compound  symmetry  system  theory  remark  result
amorphous In36Sn25W23Zn16 oxide  -  -  ML-r2SCAN+rVV10  a learned potential made the glass  mass density (ρ) 6.70 g/cm³
LaTaO<sub>4</sub>(100) on a Ba<sub>2</sub>CaWO<sub>6</sub>(001) substrate  -  -  ML-r2SCAN+rVV10 with HSE06 band edges  -  barrier height for holes going from LaTaO<sub>4</sub> to Ba<sub>2</sub>CaWO<sub>6</sub> -0.22 eV
orthorhombic intermetallic Ga<sub>4</sub>Co<sub>2</sub>IrAu  Pmmn  -  ML-LDA  -  bulk modulus K 189 GPa
orthorhombic GeSe<sub>4</sub>Sr<sub>3</sub>  Pmm2  T = 300 K  ML-r2SCAN+rVV10  -  lattice thermal conductivity without isotope scattering 2.37 W m-1 K-1
orthorhombic MoOS<sub>3</sub>Sb(110) surface  Pmc2<sub>1</sub>  -  ML-r2SCAN  -  surface energy γ 0.35 J/m2
monoclinic barium bismuth fluoride (BaBiF<sub>7</sub>)  P2<sub>1</sub>/m  -  ML-HSE06  -  estimated energy gap 4.23 eV
orthorhombic indium gallium phosphide (In<sub>3</sub>GaP<sub>4</sub>)  Fddd  C dopant on a P site (CP)  an ML model of the study of a defect (r2SCAN, against HSE06's band edges)  further charges may be stable  formation energy of the defect with the Fermi level at mid-gap, under growth conditions that favour it 2.24 eV
Cr5BeB2  I4/mcm  (114) surface  ML-r2SCAN  -  surface energy γ 3.21 J/m2
AlP/AlAs0.4375P0.5625 on GaAs(110)  -  -  ML-HSE06 + SOC  this method failed a lab check  barrier height for holes going from AlP to AlAs<sub>0.4375</sub>P<sub>0.5625</sub> -0.18 eV
tetragonal mercury thallium antimonide (HgTl<sub>2</sub>Sb)  P4/mmm  (102)-oriented surface  ML-r2SCAN+rVV10  -  work function φ 3.99 eV
GaN channel with an a-Hf<sub>0.6</sub>Mn<sub>0.4</sub>O<sub>2</sub> dielectric  -  -  ML-r2SCAN with hybrid band edges  a learned potential made the glass; this method failed a lab check  barrier height for electrons going from GaN to Hf<sub>0.6</sub>Mn<sub>0.4</sub>O<sub>2</sub> 0.91 eV
monoclinic GaNO<sub>2</sub>Si(001) surface  C2/m  from the bulk band edges  ML-HSE06  -  IP 8.43 eV